Rough figures, taken from calculations and perturbed at random

{"compound": "HfZrO4", "space_group": "Pc", "system": "Sc on Hf's site next to interstitial H, an ordered alloy", "method": "approximate HSE", "binding energy (positive if they attract) (Fermi level at the conduction band's bottom) [eV]": -0.32}
{"compound": "sinoite (Si2N2O)", "system": "F_O–v_N pair", "method": "approximate HSE", "remark": "F_O–v_N can rearrange into a lower defect; v_N can rearrange into a lower defect", "binding energy (positive if they attract) (F_O(-1) + v_N(-1) → F_O–v_N(-2)) [eV]": -0.01}
{"compound": "rutile TiO2", "system": "interstitial Al (Al_i) diffusion, charge state +3", "method": "approximate HSE", "migration barrier (along [0 0 1]) [eV]": 0.07}
{"compound": "wurtzite BeO", "space_group": "P63mc", "system": "Li on Be's site next to a vacancy of Be", "method": "approximate HSE", "remark": "Li_Be–v_Be(+1) can rearrange into a lower defect; Li_Be–v_Be can rearrange into a lower defect", "binding energy (positive if they attract) (Li_Be(0) + v_Be(+1) → Li_Be–v_Be(+1)) [eV]": 0.7}
{"compound": "monoclinic HfO2", "space_group": "P21/c", "system": "La on Hf's site next to Ta on Hf's site", "method": "approximate HSE", "remark": "the host may rearrange around La_Hf–Ta_Hf(+2); the host may rearrange around La_Hf(+2)", "binding energy (positive if they attract) (Fermi level at the host's own trapped hole's level) [eV]": -0.51}
{"compound": "4H-SiC", "space_group": "No. 186", "system": "point defect O_i", "method": "approximate HSE", "transition level above valence band (+1/0) [eV]": 0.17}
{"compound": "cubic Sc2O3", "space_group": "Ia-3", "system": "Al on Sc's site next to a vacancy of O", "method": "approximate HSE", "binding energy (positive if they attract) (Al_Sc(0) + v_O(0) → Al_Sc–v_O(0)) [eV]": 0.1}
{"compound": "GaN", "system": "Be_Ga–Be_Ga pair", "method": "approximate HSE", "transition level below conduction band (-1/-2) [eV]": 1.62}
{"compound": "CuAu-I ordered In0.5Ga0.5As", "system": "Si_Ga–Si_In pair, alloy in an ordered configuration", "method": "approximate HSE", "remark": "Si_Ga–Si_In(+2) can rearrange into a lower defect", "binding energy (positive if they attract) (Fermi level at mid-gap) [eV]": -0.32}
{"compound": "cubic Y2O3", "system": "Ca_Y–Ca_Y pair", "method": "approximate HSE", "transition level above valence band (0/-2) [eV]": 1.19}
{"compound": "h-BN", "space_group": "P63/mmc", "system": "C on N's site next to a vacancy of B", "method": "approximate HSE", "remark": "C_N–v_B can rearrange into a lower defect; v_B can rearrange into a lower defect", "binding energy (positive if they attract) (C_N(-1) + v_B(-1) → C_N–v_B(-2)) [eV]": 0.1}
{"compound": "ZnO", "system": "In_Zn–Si_Zn pair", "method": "approximate HSE", "binding energy (positive if they attract) (between neutral defects) [eV]": -1.23}
{"compound": "C", "space_group": "Fd-3m", "system": "Co migration by the interstitial mechanism, diamond-cubic, charge 0, unpaired electrons: 1", "method": "approximate HSE", "migration barrier (in all three dimensions) [eV]": 0.46}
{"compound": "SnO", "space_group": "P4/nmm", "system": "Br migration by the interstitial mechanism, tetragonal, charge +1", "method": "approximate r²SCAN", "migration barrier (within the (0 0 1) plane) [eV]": 1.43}
{"compound": "Si", "system": "F_i–H_i pair", "method": "approximate HSE", "binding energy (positive if they attract) (F_i(+1) + H_i(-1) → F_i–H_i(0)) [eV]": 1.4}
{"compound": "monoclinic ZrO2", "system": "La_Zr–Sr_Zr pair", "method": "approximate HSE", "remark": "the host may rearrange around La_Zr–Sr_Zr(0); the host may rearrange around La_Zr–Sr_Zr(-1)", "transition level above valence band (0/-1) [eV]": 0.91}
{"compound": "Al", "system": "vacancy-mediated vanadium diffusion on the Al sublattice", "method": "approximate r²SCAN", "migration barrier (in all three dimensions) [eV]": 2.06}
{"compound": "cubic BAs", "space_group": "F-43m", "system": "Si on As's site next to Si on As's site", "method": "approximate HSE", "transition level above valence band (-1/-2) [eV]": 0.48}
{"compound": "cuprite Cu2O", "system": "interstitial Br (Br_i) diffusion, charge state +1", "method": "approximate r²SCAN", "remark": "The lowest form's or the saddle's largest moves, in the smaller cell and then in HSE06, add up to over 0.8 Å, so HSE06's value is less sure; At the lowest form the closed shell isn't the lowest electronic state; In r2SCAN, at the lowest form, the triplet lies only +0.01 eV from the closed shell before it relaxes, and no path was calculated in it", "migration barrier (in all three dimensions) [eV]": 0.35}
{"compound": "GaAs", "system": "Cu_Ga–v_As pair", "method": "approximate HSE", "transition level below conduction band (+1/-1) [eV]": 0.68}
{"compound": "rhombohedral YOF", "system": "interstitial Ta (Ta_i) diffusion, charge state +2, unpaired electrons: 1", "method": "approximate HSE", "remark": "In r2SCAN the search met a form with two or more host atoms on other elements' sites, 2.2 eV under the path's top", "migration barrier (within the (0 0 1) plane) [eV]": 3.95}
{"compound": "alpha-quartz SiO2", "space_group": "No. 154", "system": "C_Si–N_O pair", "method": "approximate HSE", "remark": "C_Si–N_O(+2) has rearranged away from the named sites; the host may rearrange around C_Si–N_O(+1)", "transition level above valence band (+2/+1) [eV]": 1.06}
{"compound": "α-quartz GeO2", "space_group": "No. 152", "system": "F_O–P_Ge pair", "method": "approximate HSE", "remark": "F_O–P_Ge(0) has rearranged away from the named sites", "transition level above valence band (+2/0) [eV]": 3.78}
{"compound": "tungstenite (WS2)", "space_group": "No. 194", "system": "O_S–Ta_W pair", "method": "approximate HSE", "binding energy (positive if they attract) (Fermi level at mid-gap) [eV]": -0.17}
{"compound": "β-Si3N4", "system": "Mg_Si–Si_N pair", "method": "approximate HSE", "transition level above valence band (+3/+1) [eV]": 1.68}
{"compound": "AlN", "system": "Ca_Al–Sc_Al pair", "method": "approximate HSE", "binding energy (positive if they attract) (Ca_Al(-1) + Sc_Al(0) → Ca_Al–Sc_Al(-1)) [eV]": 0.08}
{"compound": "monoclinic InGaZnO4", "space_group": "No. 10", "system": "F_O–F_i pair, alloy in an ordered configuration", "method": "approximate HSE", "remark": "F_i can rearrange into a lower defect", "binding energy (positive if they attract) (between neutral defects) [eV]": 3.01}
{"compound": "zincblende Si0.5Ge0.5", "space_group": "No. 216", "system": "P_Ge–P_Ge pair, alloy in an ordered configuration", "method": "approximate HSE", "remark": "P_Ge–P_Ge can rearrange into a lower defect", "binding energy (positive if they attract) (Fermi level at the valence band's top) [eV]": -0.6}
{"compound": "ZrSiO4", "space_group": "I41/amd", "system": "N on O's site next to P on Si's site", "method": "approximate HSE", "transition level above valence band (+2/+1) [eV]": 1.03}
{"compound": "AlAs", "system": "vacancy-mediated Sc diffusion on the Al sublattice, charge state -3", "method": "approximate r²SCAN", "migration barrier (in all three dimensions) [eV]": 2.03}
{"compound": "antiferrodistortive SrTiO3", "system": "F_O–v_Ti pair", "method": "approximate HSE", "remark": "sensitive to the host's soft mode; the perfect host can distort, which the reference lacks; the host may rearrange around F_O–v_Ti(+1); F_O–v_Ti can rearrange into a lower defect", "transition level above valence band (+1/-3) [eV]": 0.95}
{"compound": "hafnon (HfSiO4)", "system": "B_Si–v_O pair", "method": "approximate HSE", "remark": "B_Si–v_O(-4) has rearranged away from the named sites; some electrons of B_Si–v_O(-4) may be the host's own; B_Si–v_O(-4) may not be converged", "transition level above valence band (-1/-4) [eV]": 6.36}